Values estimated by a neural network

Formula, Space group, Functional, Fermi-level density of states [per eV per atom]
La8Mn3Ga5Pt8, C222, ML-r²SCAN, 0.58
CaLa4Ni7Ru, Cmmm, ML-r²SCAN, 0.64
orthorhombic Ti₆NbPt₅ intermetallic, Cmmm, ML-r²SCAN, 0.7
TiMn4O, F-43m, ML-r²SCAN, 0.68
Hf3Fe8Au, P3m1, ML-r²SCAN, 0.55
monoclinic Y₅GeTe₅, C2/m, ML-r2SCAN+rVV10, 0.23
hexagonal UVSb (uranium vanadium antimonide), P6̄2m, ML-r²SCAN, 0.70
orthorhombic YAgCu₄ intermetallic, Pmma, ML-r²SCAN, 0.45
tetragonal Ir₂TaAu intermetallic, P4/mmm, ML-r²SCAN, 0.43
trigonal Sc₄FeSi₇Ni₇, P3̄, ML-r²SCAN, 0.42
triclinic Mg₂₁Zr₆Fe₂Ir₄ intermetallic, P1̄, ML-r²SCAN, 0.51
tetragonal Sr₂LaMg₃Sn₄ intermetallic, P4̄m2, ML-r²SCAN, 0.28
tetragonal Pd₁₂Sn₃Sb (palladium tin antimonide), P4/mmm, ML-r²SCAN, 0.20
triclinic Ca₃RuAg intermetallic, P1̄, ML-r²SCAN, 0.55
LaAg3, R-3m, ML-r²SCAN, 0.59
orthorhombic Y₆AuAl₂ intermetallic, Immm, ML-r²SCAN, 0.7
orthorhombic Zr₂InSnBi₁₂ intermetallic, Pca2₁, ML-r2SCAN+rVV10, 0.47
TiPGa, Fddd, ML-r²SCAN, 0.37
trigonal AuRh₃Ru₄Sn₁₀La₂, P3m1, ML-r²SCAN, 0.39
orthorhombic Sr₂Lu₅Co₄Ge₇ (strontium lutetium cobalt germanide), Fddd, ML-r²SCAN, 0.42
V4GaSnC2, P21212, ML-r²SCAN, 0.54
tetragonal Y₃Mg₂ intermetallic, I4/mcm, ML-r²SCAN, 0.9
rhombohedral La₂Cu₅Ag₁₂ intermetallic, R3̄m, ML-r²SCAN, 0.45
orthorhombic MgCu₂Ce₂ intermetallic, Ima2, ML-r²SCAN, 1.1